These calculated values have been blurred a little, so none is exact.

As for the Al0.25Ga0.75As0.875P0.125/AlAs heterojunction, coherently strained to (001)-oriented GaAs, the conduction band offset of the second layer with respect to the first layer with approximate HSE06+SOC comes out at about -0.18 eV.
The 3D migration barrier obtained with approximate HSE06 for C_i migration in anatase titania (I41/amd, q=+4) is about 1.01 eV.
For the Al(111)/BeO(10−10) interface (remark: this method failed a lab check: a work of adhesion's change between two substrates), we find the approximate r2SCAN+rVV10 ideal work of separation (W_sep) to be about 0.1 J m-2.
Approximate r2SCAN predicts the unrelaxed work of separation for crystalline RhW on amorphous Al2O3 with 2 O/nm² between them (remark: a learned potential made the glass) to be about 2.37 J m-2.
The approximate HSE06 number for the (-1/+2) transition level above the valence band of an aluminum-on-silicon substitution complexed with a nitrogen-on-oxygen substitution in hafnon (hafnium orthosilicate) (remark: the host may rearrange around Al_Si–N_O(+2)) is 1.8 eV.
Q: What is the approximate HSE06 interface segregation energy with respect to a bulk-like site in Si0.5Ge0.5 for substitutional Se on Ge or Si sites at the Si0.5Ge0.5/Si(001) interface (1.69×10¹⁴ cm⁻²) (remark: the alloy is an ordered stand-in)? A: about 0.0 eV.
The metastable (+3/+4) transition level below the conduction band that approximate HSE06 assigns to a carbon-on-oxygen substitution complexed with a lanthanum-on-hafnium substitution in monoclinic hafnium dioxide (P21/c) is about 4.01 eV.
With the approximate r2SCAN functional, the lowest obtained energy ΔE_min at 4.14 Å defect spacing and charge +2, measured from the closest-pair configuration for a chlorine-on-selenium substitution complexed with a rhenium-on-tungsten substitution in 2H-tungsten(IV) selenide works out to -0.26 eV.
The approximate r2SCAN result for the binding energy E_b (positive means attraction) for (Ga_In-Mo_In)[+3] from Ga_In[0] + Mo_In[+3] of Ga on In's site next to Mo on In's site in bixbyite In2O3 (Ia-3) is about 0.72 eV.
Note on the PbHf0.75Sn0.25O3/Sr0.5Ca0.5HfO3 heterojunction, coherently strained to (001)-oriented Sr0.5Ca0.5HfO3: valence band offset of the first layer with respect to the second layer with approximate dielectric-dependent hybrid+SOC is 1.3 eV.
Going by approximate HSE06+SOC, the segregation energy E_seg from the bulk for the Se_Si defect coordinated to 2 Ti and 3 Si at site 4 in plane 2 of Si/a-Ti0.50Si0.50 junction sample 23 should be about -1.71 eV.
The table lists the approximate r2SCAN+rVV10 separation work for Fm-3m Ni(110)/Pnma LaYO3(100) (remark: this method failed a lab check: work of separation) as about 2.6 J m-2.
In the approximate HSE06 description of a calcium-on-hafnium substitution complexed with a strontium-on-hafnium substitution in monoclinic hafnium dioxide (remark: the host may rearrange around Ca_Hf–Sr_Hf(0); the host may rearrange around Ca_Hf(0); the host may rearrange around Sr_Hf(0)), the binding energy E_b (positive means attraction) for neutral defects is 0.6 eV.
Our approximate r2SCAN estimate of the (-1/0) acceptor level above the valence band for a calcium-on-gallium substitution complexed with an iron-on-gallium substitution in wurtzite gallium(III) nitride is about 0.61 eV.
Property: lowest obtained energy ΔE_min at 4.01 Å defect spacing and charge -1, measured from the closest-pair configuration; system: a carbon-on-oxygen substitution complexed with a chlorine-on-oxygen substitution in beta-gallia (C2/m); approximate r2SCAN value: about 0.52 eV.
Next is Pnma Co2Si(001) on Pm-3m K3OI(100) (remark: this method failed a lab check: a barrier's change between two metals on one substrate), where approximate r2SCAN+rVV10 with HSE06 band edges puts the Schottky barrier to the valence band at about 2.14 eV.
